This document contains no calculations or measurements, only machine-learned estimates of what each named method would give. Some random noise has been added.

The estimated r²SCAN+rVV10 result for the film-substrate work of separation (including relaxation, with the impurity remaining on the surface where it is more stable) of CoSi2 (111) coated with Sn (100), with an amount of F equivalent to 0.92 ML at the boundary (remark: this method has passed no lab check, and failed one on pairs that react) is 0.39 J m-2.
The estimated r²SCAN+rVV10 functional places the relaxed adhesion energy (work per area to split the interface, minimized over which surface keeps the impurity) for MgF2 (110) coated with Ag (001), with 1.1e15 atoms/cm² of F at the boundary (remark: this method failed a lab check: a work of adhesion's change between two substrates) at 1.22 J m-2.
Here the separation energy per unit area (after relaxation, impurity kept on the side that minimizes the energy) for a film of Cr (110) on Sn-terminated Zr2SnC (0001) with 0.56 ML of Mn at the interface (remark: not checked against measurements) is given by estimated r²SCAN as about 3.1 J m-2.
The estimated r²SCAN+rVV10 functional places the relaxed work of separation (cost per unit area of detaching the film, with the impurity on the more favourable face) for the Co (0001)-on-baddeleyite-type HfO2 (111) interface carrying an amount of Ti equivalent to 0.22 ML (remark: this method failed a lab check: a work of adhesion's change between two substrates) at 1.1 J m-2.
The estimated r²SCAN value of the relaxed work of separation (cost per unit area of detaching the film, with the impurity on the more favourable face) for B-terminated ZrB2 (0001) coated with Bi (0001), with Cl at a coverage of 1.86 ML at the boundary (remark: not checked against measurements) is 0.54 J m-2.
Note that the estimated r²SCAN+rVV10 separation energy per unit area (after relaxation, impurity kept on the side that minimizes the energy) for the Ta (110)/AlF3 (10-10) interface with 1.2e15 O atoms per square centimetre (remark: this method failed a lab check: a work of adhesion's change between two substrates) is 0.5 J m-2.
Result for Zr-terminated ZrB2 (0001) coated with Ba (110), with Zr at an areal density of 7.7 nm^-2 at the boundary (remark: not checked against measurements), estimated r²SCAN level, work of separation (relaxed, with the impurity staying on whichever surface gives the lower energy): 1.4 J m-2.
Based on estimated r²SCAN, the relaxed film-substrate work of separation for the CuPd (110)/YVO4 (100) interface with F at a dose of 5.6e14 cm^-2 (remark: not checked against measurements) is estimated at about 0.69 J m-2.
Based on estimated r²SCAN, the relaxed work of adhesion for Cu (111)/Sc-terminated ScB2 (0001) with an amount of O equivalent to 0.29 ML between film and substrate (remark: not checked against measurements) is estimated at about 1.6 J m-2.
